{"compound": "La3Mo", "space_group": "#187", "system": "neutral Mo vacancy (VMo), Mo-rich conditions", "method": "ML-DFT-r2SCAN", "defect formation enthalpy ΔHf [eV]": 0.57}
{"compound": "TaO1.82N0.45/GaN insulator-semiconductor interface", "method": "ML-r2SCAN with hybrid band edges", "remark": "a learned potential made the glass; this method failed a lab check", "CBO (Ta1O1.82N0.45 − GaN) [eV]": 0.81}
{"compound": "AsNbO5", "space_group": "#14", "system": "(30-2) facet, from the bulk band edges", "method": "ML-DFT-r2SCAN", "ionization potential (IP) [eV]": 9.03}
{"compound": "Gd2SnTe", "space_group": "#166", "method": "ML-DFT-HSE06", "predicted band-gap energy [eV]": 0.00}